amorphous Ta0.7Ge0.15W0.15Ox; ML-r2SCAN+rVV10 (remark: a learned potential made the glass); formation energy: -2.72 eV atom⁻¹
amorphous In–H (92 at.% In and 8 at.% H, mass density 2.149 g cm⁻³); ML-r2SCAN+rVV10 (remark: a learned potential made the glass); formation energy: -0.01 eV atom⁻¹
amorphous Ge–Sb–Te (11 at.% Ge, 59 at.% Sb and 30 at.% Te); ML-r2SCAN+rVV10 (remark: a learned potential made the glass); formation energy: 0.08 eV atom⁻¹
amorphous Co–Hf–Mg (51 at.% Co, 25 at.% Hf and 24 at.% Mg); ML-r²SCAN (remark: a learned potential made the glass); formation energy: 0.00 eV atom⁻¹
amorphous B0.367C0.633:H (2 at.% H, mass density 2.474 g cm⁻³); ML-r2SCAN+rVV10 (remark: a learned potential made the glass); formation energy: 0.44 eV atom⁻¹
amorphous Sb–Te–S (3 at.% Sb, 38 at.% Te and 59 at.% S); ML-r2SCAN+rVV10 (remark: a learned potential made the glass); formation energy: 0.11 eV atom⁻¹
amorphous B-Si-Zn-O-N (cation ratio B:Si:Zn = 54:30:16, N/(N+O) = 0.2); ML-r2SCAN+rVV10 (remark: a learned potential made the glass); formation energy: -2.17 eV atom⁻¹
amorphous Zn–Ge–S (14 at.% Zn, 21 at.% Ge and 65 at.% S); ML-r2SCAN+rVV10 (remark: a learned potential made the glass); formation energy: -0.36 eV atom⁻¹
amorphous In9Te91; ML-r2SCAN+rVV10 (remark: a learned potential made the glass); formation energy: 0.03 eV atom⁻¹
amorphous La-Si-O-N (cation ratio La:Si = 54:46, N/(N+O) = 0.1); ML-r2SCAN+rVV10 (remark: a learned potential made the glass); formation energy: -3.26 eV atom⁻¹
amorphous Sb–Te–Se (9 at.% Sb, 5 at.% Te and 86 at.% Se); ML-r2SCAN+rVV10 (remark: a learned potential made the glass); formation energy: 0.05 eV atom⁻¹
amorphous Zr–Si–H (20 at.% Zr, 39 at.% Si and 41 at.% H, mass density 2.251 g cm⁻³); ML-r2SCAN+rVV10 (remark: a learned potential made the glass); formation energy: -0.10 eV atom⁻¹
amorphous Zr-Mg-O-N (cation ratio Zr:Mg = 69:31, N/(N+O) = 0.39); ML-r2SCAN+rVV10 (remark: a learned potential made the glass); formation energy: -2.65 eV atom⁻¹
amorphous Ga–W–Se (43 at.% Ga, 27 at.% W and 30 at.% Se); ML-r2SCAN+rVV10 (remark: a learned potential made the glass); formation energy: -0.12 eV atom⁻¹
amorphous Zr–Hf–Te–Se (36 at.% Zr, 12 at.% Hf, 25 at.% Te and 27 at.% Se); ML-r2SCAN+rVV10 (remark: a learned potential made the glass); formation energy: -0.94 eV atom⁻¹
amorphous Al-Bi-O-N (cation ratio Al:Bi = 59:41, N/(N+O) = 0.34); ML-r2SCAN+rVV10 (remark: a learned potential made the glass); formation energy: -1.91 eV atom⁻¹